At the ML-r²SCAN+rVV10 shifted to the HSE06 gap level, RbF·H2O (space group Cm) shows a Abbe number of 88.